Estimates for ideal, clean interfaces

[ML-r2SCAN+rVV10] Nb3B2 (100) on Sc3InN (110): ideal work of separation = 3.39 J m-2
[ML-r2SCAN+rVV10] Xe (100) on Cu2CdSiTe4 (001): ideal work of separation = 0.2 J m-2
[ML-r2SCAN+rVV10] Ti2AlC (0001) on Ru5Si3 (100): ideal work of separation = 5.17 J m-2
[ML-r2SCAN+rVV10] La(001) on AlF3(11−20) (rhombohedral trifluoride structure) (remark: this method failed a lab check: a work of adhesion's change between two substrates): ideal work of separation = 0.65 J m-2
[ML-r2SCAN+rVV10] AlInP2 (100) [zincblende (110)] on Te3SeO8 (001): ideal work of separation = 0.48 J m-2
[ML-r2SCAN+rVV10] Fm-3m ZrB12(100) on I41md NbAs(001): ideal work of separation = 4.18 J m-2
[ML-r2SCAN+rVV10] P-3m1 BaMg2Bi2(10-11) on I41/amd TbVO4(100): ideal work of separation = 0.8 J m-2
[ML-r2SCAN+rVV10] R-3m PtTe(0001) on P42/mnm MnF2(110) (remark: this method failed a lab check: work of separation): ideal work of separation = 0.31 J m-2